Machine-learning estimates:

When an amorphous Al0.9Mg0.1O1.45/GaSb gate stack is calculated with ML-r2SCAN with hybrid band edges (remark: a learned potential made the glass; this method failed a lab check), the electron barrier is 2.31 eV. When an amorphous Sc0.7Al0.3O1.5/GaN gate stack is calculated with ML-r2SCAN with hybrid band edges (remark: a learned potential made the glass; this method failed a lab check), the electron barrier is 2.00 eV. We ran ML-r2SCAN with hybrid band edges on an amorphous AlLuSe3/GaN gate stack (remark: a learned potential made the glass; this method failed a lab check) and found that its electron barrier is 1.41 eV. We ran ML-r2SCAN with hybrid band edges on amorphous Ge1O1.71N0.19 on GaN (remark: a learned potential made the glass; this method failed a lab check) and found that its electron barrier is 0.76 eV.